{"compound": "MgPt", "space_group": "#62", "method": "ML-r2SCAN meta-GGA", "plasma frequency ω_p [eV]": 5.4}
{"compound": "film of cubic BaF2(110) on orthorhombic TlI(010)", "method": "ML-r2SCAN+rVV10 with HSE06 band edges", "VBO (film relative to the substrate) [eV]": -3.9}
{"compound": "YPSe3", "space_group": "#62", "system": "(100) surface", "method": "ML-r2SCAN+rVV10", "surface energy γ [J m-2]": 0.3}
{"compound": "Ir(001)/olivine-structured BeAl2O4(101)", "method": "ML-r2SCAN+rVV10 with HSE06 band edges", "n-type Schottky barrier [eV]": 4.9}
{"compound": "NaY3GeS3", "space_group": "#214", "method": "ML-r2SCAN meta-GGA", "formation energy from the elements [eV per atom]": -1.9}
{"compound": "KAlH4", "space_group": "Pnma", "method": "ML-r2SCAN meta-GGA", "formation energy from the elements [eV per atom]": -0.3}
{"compound": "melt-quenched amorphous Ta–Si–As–Sb (31 at.% Ta, 21 at.% Si, 23 at.% As and 25 at.% Sb)", "method": "ML-r2SCAN+rVV10", "remark": "a learned potential made the glass", "Young's modulus [GPa]": 85}
{"compound": "InRhCl6", "space_group": "#5", "method": "ML-r2SCAN+rVV10", "average electron effective mass [mₑ]": 3}
{"compound": "amorphous Co88Sc12", "method": "ML-r2SCAN meta-GGA", "remark": "a learned potential made the glass; the modulus is about 15% above a fully relaxed glass's", "Young's modulus [GPa]": 136}
{"compound": "α-Bi2Mo3O12", "system": "Bi self-interstitial, in the growth regime where the defect forms most readily", "method": "ML-r2SCAN with HSE06 band edges", "remark": "further charges may be stable", "defect formation energy at mid-gap [eV]": 0.3}
{"compound": "Ba2Zr3O8", "space_group": "#12", "system": "(10-1) surface", "method": "ML-r2SCAN meta-GGA", "ΔE_H* (r2SCAN) [eV]": 1.3}
{"compound": "hexagonal CuS(0001) deposited on antiperovskite K3AuO(110)", "method": "ML-r2SCAN+rVV10", "remark": "this method failed a lab check", "work of separation W_sep [J m-2]": 0.8}
{"compound": "single-layer BiOI on an As(01-12) electrode", "method": "ML-r2SCAN+rVV10", "unrelaxed W_sep [J m-2]": 0.3}
{"compound": "melt-quenched amorphous WZnOx (W:Zn = 65:35)", "method": "ML-r2SCAN+rVV10", "remark": "a learned potential made the glass", "formation energy E_f [eV per atom]": -2.1}
{"compound": "CaLa4Zn", "space_group": "#123", "method": "ML-r2SCAN meta-GGA", "formation energy from the elements [eV per atom]": -0.1}
{"compound": "CaGa2O4", "space_group": "#227", "method": "ML-r2SCAN, quasi-harmonic to first order", "mean linear thermal expansion coefficient at room temperature from r2SCAN [ppm/°C]": 8}